Machine-learning estimates, not calculations

With ML-predicted r²SCAN+rVV10, we obtain for Fe3O4(100) deposited on YPd3(100) an ideal work of separation (W_sep) of 2.33 J m⁻².

Calculations on F-43m LiZnN(110) on P3121 GeO2(01-11) with ML-predicted r²SCAN+rVV10 yield an ideal work of separation (W_sep) of 1.83 J m⁻².

Calculations on SiS2(010) deposited on ZnGa2Se4(100) with ML-predicted r²SCAN+rVV10 yield an ideal work of separation (W_sep) of 0.18 J m⁻².

With ML-predicted r²SCAN+rVV10, we obtain for TlI(010) deposited on ZnF2(100) an ideal work of separation (W_sep) of 0.31 J m⁻².

Calculations on Ni(100) deposited on Co3O4(100) with ML-predicted r²SCAN+rVV10 (remark: this method failed a lab check: work of separation) yield an ideal work of separation (W_sep) of 2.99 J m⁻².

Calculations on AlSb(110) deposited on OsSb2(010) with ML-predicted r²SCAN+rVV10 yield an ideal work of separation (W_sep) of 1.42 J m⁻².

Calculations on K2Se3(110) deposited on hexagonal ZnS(10-10) [4H polytype] with ML-predicted r²SCAN+rVV10 yield an ideal work of separation (W_sep) of 0.41 J m⁻².

Calculations on CaMg2As2(0001) deposited on GaSb(111)A with ML-predicted r²SCAN+rVV10 yield an ideal work of separation (W_sep) of 0.87 J m⁻².